ML-HSE06 with spin-orbit coupling where it matters, averaged at 300 K, over all directions gives Ga₃Te₂AsSe₃ [P2/c] a ⟨mh*⟩ (HSE06) of 0.64 m_e. ML-r2SCAN, averaged at 300 K, over all directions gives cadmium metasilicate [R3̄] an average hole effective mass of 2.33 m_e. ML-r²SCAN gives Sr₃Nb₂O₈ [C2/m] a hole effective mass mh* of 4.3 m_e. ML-r²SCAN predicts that K3NbO4 [C2/c] has a hole effective mass mh* of 16.3 m_e. ML-r2SCAN+rVV10 gives C12H9YN2O8 [Cc] a hole effective mass mh* of 10.5 m_e. ML-r2SCAN+U gives CaCo(SO₄)₂ [Cm] a hole effective mass mh* of 9.4 m_e. ML-r2SCAN+rVV10 predicts that KTl₈SbTe₆ [I4/m] has a hole effective mass mh* of 0.292 m_e. ML-r2SCAN+rVV10 predicts that C₅H₁₃BrO₇ [P2₁] has a hole effective mass mh* of 11.7 m_e.